magnesium cobalt fluoride Mg2CoF6 (P2_1/c, No. 14) | ML-DFT-r2SCAN (remark: without LO-TO splitting) | ω_max(Γ): 541 cm-1
vanadium germanide V5Ge3 (P6_3/mcm, No. 193), interstitial vanadium diffusion, path: the easiest | ML-r2SCAN on a learned potential's paths | migration barrier: 0.7 eV
sodium silver technetium oxide NaAgTc2O8 (P-3m1, No. 164), (0001) surface plane | ML-DFT-r2SCAN | ionisation energy: 6.8 eV
ordered K3.5Li3.5I8 (Cm, No. 8) | ML-r2SCAN+rVV10 | average electron effective mass: 1.3 m_e
interface of β-Al1.25In0.25Ga0.5O3 with β-(Al0.75Ga0.25)2O3, (001) orientation, at the in-plane lattice constant of β-AlGaO3 | an ML model of a dielectric-dependent hybrid + spin-orbit coupling (remark: this method failed a lab check) | band offset CBM(β-Al1.5Ga0.5O3) − CBM(β-Al1.25In0.25Ga0.5O3): 0.7 eV
tetragonal CaWO4, substitutional Ga on the O site, in the growth that favours it most | ML-r2SCAN with HSE06 band edges (remark: further charges may be stable) | formation energy ΔE_f with the Fermi level at the center of the bandgap: 3.1 eV
melt-quenched amorphous Sn26Ge15Se59 (at.%) | ML-DFT-r2SCAN (remark: a learned potential made the glass) | zero-frequency dielectric constant: 22
osmium nickel silicide Os3Ni5Si (P4/mmm, No. 123), (001) surface plane | ML-DFT-r2SCAN | E_surf: 2.3 J/m2
Nb4N5 on AlGaSb2(001) | ML-DFT-r2SCAN | interfacial energy: 1.2 J/m2
Hf6Co12Si7Ru4 (Cm, No. 8) | ML-DFT-r2SCAN | shear elastic modulus: 119 GPa
niobium tin carbide Nb2SnC (P6_3/mmc, No. 194), Nb and C on each other's sites, charge: 0 | ML-DFT-r2SCAN | antisite pair formation energy (nearby sites): 7.5 eV
C35H27N3O2 (C2, No. 5) | ML-r2SCAN+rVV10 | shear elastic modulus: 4.8 GPa
Ti2LuBe intermetallic (Fm-3m, No. 225), (110) surface plane | an ML model of the study of adsorption in HSE06 (starting from r2SCAN's structures) | E_ads of NH3 (HSE06): -1.2 eV
Rb8O2Cl3 (C2/m, No. 12) | ML-r2SCAN+rVV10 | bulk modulus K: 12 GPa
Cu2ScInC4 (P-3m1) | ML-DFT-HSE06 | estimated VBM–CBM gap: 0.0 eV
melt-quenched amorphous W55C36Cl9 (at.%, density 2.254 g/cm³) | ML-DFT-r2SCAN (remark: a learned potential made the glass) | zero-frequency dielectric constant: 16
melt-quenched amorphous Si0.6Al0.22Sr0.18O0.24N0.98 | ML-r2SCAN+rVV10 (remark: a learned potential made the glass) | ρ: 3.3 g cm⁻³
melt-quenched amorphous Cu13Si79H8 (at.%, density 2.283 g/cm³) | ML-DFT-r2SCAN (remark: a learned potential made the glass) | zero-frequency dielectric constant: 17
Ir2PdZn4 intermetallic (I4/mmm, No. 139) | ML-DFT-r2SCAN | bulk modulus K: 176 GPa
In0.25Ga0.75As0.0625P0.9375/InAs0.0625P0.9375 on In0.875Al0.125P(001) | ML-HSE06 + spin-orbit coupling (remark: this method failed a lab check) | band offset CBM(InAs0.0625P0.9375) − CBM(In0.25Ga0.75As0.0625P0.9375): -0.3 eV
scandium hafnium silicide ScHf3Si4 (Pm, No. 6) | ML-DFT-r2SCAN | resistivity ρ at 300 K: 30 micro-ohm cm
NaPBr6 (R-3, No. 148) | ML-DFT-r2SCAN | static relative permittivity: 8
Ni6SbAs3 (Cmmm) | ML-DFT-r2SCAN | estimated VBM–CBM gap: 0.0 eV
hexagonal Zn(0001) on top of cubic TaIr3(100), fit 3 | ML-r2SCAN+rVV10 (remark: this method failed a lab check) | work of separation: 4.0 J/m2
melt-quenched amorphous Si0.69Sc0.31O1.61N0.16 | ML-DFT-r2SCAN (remark: a learned potential made the glass) | formation energy per atom: -2.9 eV/atom
foordite SnNb2O6(100)/hexagonal BaAgP(10-10) heterojunction | ML-r2SCAN+rVV10 with HSE06 band edges | band offset VBM(SnNb2O6) − VBM(BaAgP): -1.9 eV
nickel silicide NiSi64 (P-43m, No. 215) | ML-DFT-HSE06 | estimated VBM–CBM gap: 0.8 eV
PbSiC2 (P-4m2) | ML-DFT-HSE06 | estimated VBM–CBM gap: 1.1 eV
LaBiO2Se (Cmcm, No. 63), (130) surface plane | ML-DFT-r2SCAN | E_surf: 0.6 J/m2
zinc calcium sulfide ZnCaS4 (P4/nbm, No. 125), (100) surface plane | ML-r2SCAN+rVV10 | E_surf: 0.7 J/m2
ZrRuSn2 (P-4m2) | ML-DFT-r2SCAN | estimated VBM–CBM gap: 0.0 eV
Ca2PdAg intermetallic (P4/mmm, No. 123), (110) surface plane | ML-DFT-r2SCAN | E_surf: 0.7 J/m2